Within ML-r2SCAN, averaged at 300 K, over all directions, Al8 Bi4 O20 Os1 [#15] is found to have a mean hole mass of 9.2 mₑ. Within ML-r2SCAN, Ac$_{2}$Mo$_{3}$O$_{10}$(SeO$_{3}$)$_{2}$·H$_{2}$O [#11] is found to have a hole mass of 6.3 m_e. Within ML-r2SCAN, Li2NiRuO4 [P2/m] is found to have a hole mass of 2.62 m_e. C6H16Br4CuN2 [R-3m] was studied in ML-r2SCAN+rVV10, where its hole mass equals 4.7 m_e. Sr2HgAuF8 [Cmmm] was studied in ML-r2SCAN, where its hole mass equals 14.9 m_e. Within ML-r2SCAN+rVV10, Ba2 Li3 Pa1 Se2 Te7 [#4] is found to have a hole mass of 0.79 m_e. Within ML-r2SCAN+rVV10, Ba7Nb4MoO20 [P3m1] is found to have a hole mass of 6.1 m_e. Within ML-r2SCAN+rVV10, CsNa2Ag3P2 [R-3m] is found to have a hole mass of 0.48 m_e. C10H18CuN2O8 [P21/c] was studied in ML-r2SCAN, where its hole mass equals 19.5 m_e. Within ML-r2SCAN, As2 Ba1 O8 Sn1 [#4] is found to have a hole mass of 6.2 m_e. ordered HgZr$_{0.125}$Ti$_{0.875}$O$_{3}$ [#146] was studied in ML-r2SCAN, where its hole mass equals 2.93 m_e. Ge1 Hf1 Na2 Te4 [#10] was studied in ML-r2SCAN+rVV10, where its hole mass equals 0.37 m_e. ordered Mg$_{0.2}$Zn$_{0.8}$Se [#82] was studied in ML-r2SCAN, where its hole mass equals 0.81 m_e. Within ML-r2SCAN+rVV10, Rh2 S6 Si1 Zn1 [#4] is found to have a hole mass of 1.76 m_e. Within ML-r2SCAN+rVV10, Br6 Tl2 Zr1 [#148] is found to have a hole mass of 1.51 m_e. GdY7Si4Cl8 [P-3] was studied in ML-r2SCAN, where its hole mass equals 1.64 m_e. Within ML-r2SCAN, Al1 Ba1 H1 Si1 [#8] is found to have a hole mass of 0.61 m_e. Within ML-r2SCAN, Pb1 Pr2 S8 Si2 [#71] is found to have a hole mass of 2.14 m_e. Within ML-r2SCAN+rVV10, Br3 Cl10 F2 H20 N10 [#159] is found to have a hole mass of 7.7 m_e. Cl1 In1 O3 Se1 [#61] was studied in ML-r2SCAN+rVV10, where its hole mass equals 5.9 m_e. Within ML-r2SCAN+U+rVV10, Mn2 O9 Pt1 [#4] is found to have a hole mass of 7.0 m_e. Ba1 Br6 Ca1 Sr1 [#163] was studied in ML-r2SCAN+rVV10, where its hole mass equals 3.04 m_e. Rb2KBCl6 [I4/mmm] was studied in ML-r2SCAN+U+rVV10, where its hole mass equals 3.05 m_e. Within ML-r2SCAN+U, O12 P3 W2 [#14] is found to have a hole mass of 9.9 m_e. Within ML-r2SCAN+U, SrTi4O8 [P-1] is found to have a hole mass of 6.6 m_e. Within ML-r2SCAN, Sr6InGa(BO3)6 [R-3] is found to have a hole mass of 15.6 m_e. Within ML-HSE06 with spin-orbit coupling where it matters, averaged at 300 K, over all directions, In2 S4 Sn1 [#82] is found to have a mean hole mass in HSE06 of 0.95 mₑ. Within ML-r2SCAN+U, Ca1 Cu3 O9 P2 [#14] is found to have a hole mass of 12.4 m_e. Within ML-r2SCAN, Cs1 S4 Te2 [#14] is found to have a hole mass of 1.21 m_e. MgF2·2H2O [C2/m] was studied in ML-r2SCAN+rVV10, where its hole mass equals 3.9 m_e. Within ML-r2SCAN, ordered ZnSiSb$_{0.5}$P$_{1.5}$ [#9] is found to have a hole mass of 0.37 m_e. Within ML-r2SCAN+rVV10, Br6 Gd1 Rb3 [#5] is found to have a hole mass of 7.8 m_e.